Predictions of a model fitted to DFT for possibly hypothetical materials.

monolayer antimonene in contact with ZrSiS was studied in ML-r²SCAN+rVV10 with HSE06 band edges (remark: this method failed a lab check), where its electron barrier equals 1.28 eV.
Within ML-r²SCAN+rVV10 with HSE06 band edges, monolayer SnSe2 on Sn(101) (remark: this method failed a lab check) is found to have an electron barrier of 0.05 eV.
Within ML-r²SCAN+rVV10 with HSE06 band edges, monolayer MoSSe (Se side down) in contact with IrTe<sub>2</sub> (remark: this method failed a lab check) is found to have an electron barrier of 1.16 eV.
Within ML-r²SCAN+rVV10 with HSE06 band edges, monolayer PtS<sub>2</sub> in contact with VSe<sub>2</sub> (remark: this method failed a lab check) is found to have an electron barrier of 0.94 eV.
monolayer α-In2Se3 (tetrahedral In down) on TaN(110) was studied in ML-r²SCAN+rVV10 with HSE06 band edges (remark: this method failed a lab check), where its electron barrier equals 0.47 eV.
monolayer WSSe (S side down) in contact with HfTe<sub>2</sub> was studied in ML-r²SCAN+rVV10 with HSE06 band edges (remark: this method failed a lab check), where its electron barrier equals 0.84 eV.
Within ML-r²SCAN+rVV10 with HSE06 band edges, monolayer phosphorene in contact with As(01-12) (remark: this method failed a lab check) is found to have an electron barrier of 0.61 eV.
Within ML-r²SCAN+rVV10 with HSE06 band edges, monolayer ZrSe<sub>3</sub> in contact with Ru(10-10) (remark: this method failed a lab check) is found to have an electron barrier of 0.16 eV.